Calculated results with some random noise added

According to approximate HSE06, As at a N site next to C in place of one Ga atom in hexagonal GaN (remark: As_N–C_Ga(+5) may not be converged; As_N–C_Ga can rearrange into a lower defect) has a ε(+5/+3) measured down from the conduction band edge of 3.13 eV. At the approximate HSE06 level, Ca on Y's site next to F on O's site in cubic Y2O3 [Ia-3] (remark: a level of Ca_Y–F_O(-1) may be missing) shows a 0/-1 transition level relative to the CBM (downward) of 0.28 eV. According to approximate HSE06, a C vacancy beside O on the C site in 3C-SiC has a +3/+2 level below the conduction band minimum of 1.15 eV. According to approximate HSE06, N substituting for O as a nearest neighbour of the H_i defect in rock-salt MgO has a +1/0 transition level relative to the CBM (downward) of 5.13 eV.